## Cu3FeSc2Rh2O9 in P-6m2
ML-DFT-HSE06 results
predicted bandgap: 1.86 eV

## monoclinic Rb2GeSe3 in No. 12
ML-HSE06+D3 results
predicted bandgap: 2.53 eV

## monoclinic AcCoScO6 in No. 8
ML-DFT-HSE06 results
predicted bandgap: 1.98 eV

## Au4K3Cl in Cmm2
ML-DFT-HSE06 results
predicted bandgap: 0.00 eV

## trigonal LiTbRh2P2 in No. 164
ML-DFT-HSE06 results
remark: 4f levels left out
predicted bandgap: 0.00 eV

## rhombohedral YMgPIF in No. 160
ML-HSE06+D3 results
predicted bandgap: 2.36 eV

## tetragonal Sr3Ti2O7 in No. 139
ML-DFT-HSE06 results
predicted bandgap: 3.42 eV

## triclinic BaAl2(P2O7)2 in No. 2
ML-DFT-HSE06 results
predicted bandgap: 7.58 eV

## rhombohedral K12MgI14 in No. 148
ML-DFT-HSE06 results
predicted bandgap: 4.70 eV

## Ca2CoMoO6 in C2/m
ML-DFT-HSE06 results
predicted bandgap: 2.47 eV

## orthorhombic LiCd2AlS4 in No. 31
ML-DFT-HSE06 results
predicted bandgap: 3.41 eV

## MnCoZr2N4 in Cmcm
ML-DFT-HSE06 results
predicted bandgap: 0.00 eV

## monoclinic LiOH·H2O in No. 12
ML-DFT-HSE06 results
predicted bandgap: 6.78 eV

## Ba2CaSO6 in R-3
ML-DFT-HSE06 results
predicted bandgap: 5.75 eV

## Ra2TiTa2WO12 in P3
ML-DFT-HSE06 results
predicted bandgap: 4.94 eV

## rhombohedral Cs3AsO3 in No. 167
ML-DFT-HSE06 results
predicted bandgap: 3.96 eV

## monoclinic Al5Ga6Sb6Te3P3 in No. 15
ML-DFT-HSE06 results
predicted bandgap: 1.38 eV

## trigonal Ba3TiSn2O9 in No. 164
ML-DFT-HSE06 results
predicted bandgap: 4.19 eV

## monoclinic Ba2ScInO5 in No. 12
ML-DFT-HSE06 results
predicted bandgap: 3.89 eV

## orthorhombic Zn2MgTe2Se in No. 18
ML-DD-RSH-CAM with spin-orbit coupling results
predicted bandgap: 2.80 eV

## CaSc3O2N2 in R-3m
ML-DFT-HSE06 results
predicted bandgap: 0.00 eV

## cubic Te5H6Se4S2 in No. 216
ML-DFT-HSE06 results
predicted bandgap: 1.48 eV

## tetragonal F2PtH4 in No. 136
ML-DFT-HSE06 results
predicted bandgap: 2.84 eV

## Cs2KNaMn2Cl9 in P-3m1
ML-DFT-HSE06 results
predicted bandgap: 0.00 eV